Formula; Functional; Remark; Effective work function of the metal on the dielectric [eV]
Nb3Hf/Al2O3 interface; ML-r2SCAN; "a learned potential made the glass; this method failed a lab check"; 3.78
crystalline Nb3Al/HfSiO4 interface; ML-r2SCAN; "a learned potential made the glass; this method failed a lab check"; 4.06
HfLa on amorphous ZrO2; ML-r2SCAN; "a learned potential made the glass; this method failed a lab check"; 3.58
Mg3Ba on amorphous ZrO2; ML-r2SCAN; "a learned potential made the glass; this method failed a lab check"; 3.52